formula  space group  functional  imaginary dielectric function ε_2 (interband only) at 1.25 eV
intermetallic Ir2MnAl  Fm-3m  ML-DFT-r2SCAN  19.5
Sc2ZrIr3Ge3  Amm2  ML-DFT-r2SCAN  18.5
Ti2GaRu  I-4  ML-DFT-r2SCAN  34.7
ScTiPtP  P-6m2  ML-DFT-r2SCAN  21.8
gadolinium bismuth oxide Gd9Bi5O5  P4/n  ML-DFT-r2SCAN  4.60
intermetallic Sc2NbIr7Pd  Fmm2  ML-DFT-r2SCAN  41.9
intermetallic Ba3InSc4  Pmmn  ML-DFT-r2SCAN  24.3
Sr2AlGe3  Fmmm  ML-DFT-r2SCAN  16.4
intermetallic BaZnBi2  Pnma  ML-r²SCAN+rVV10  14.5
V2Ru6Zr  Fm-3m  ML-DFT-r2SCAN  55.5
intermetallic Y3CuZn3  C2/m  ML-DFT-r2SCAN  28.9
titanium vanadium germanide TiV2Ge6  C222  ML-DFT-r2SCAN  28.1
In4GaCu3N4  Cc  ML-DFT-r2SCAN  11.3
CaInAl3  Pmn21  ML-DFT-r2SCAN  38.7
La3Au2Si3  Cmcm  ML-DFT-r2SCAN  20.3
La12Co3Te4Pt  Fmmm  ML-r²SCAN+rVV10  22.3